Surrogate-model predictions

{"compound": "hexagonal perovskite Ba₅Nb₄O₁₅ (0001) on a rhombohedral RbTmO₂ (0001) substrate", "method": "ML-r2SCAN+rVV10", "work of separation [J/m²]": 0.7}
{"compound": "Fm-3m Al(110) on P42/ncm AuI(001)", "method": "ML-r2SCAN+rVV10", "remark": "this method failed a lab check: work of separation", "work of separation [J/m²]": 0.35}